ML estimates (not first-principles results)

Q: What does ML-r²SCAN with HSE06 band edges give for a TiGa$_3$/Si(110) Schottky junction, with P segregated at the interface (remark: this method failed a lab check)?
A: The electron barrier is 0.34 eV.

Task: estimate the ML-r²SCAN+rVV10 result for SrP$_2$Se$_6$ in R3 (300 K).
Answer: isotopically pure lattice thermal conductivity 0.48 W/(m K)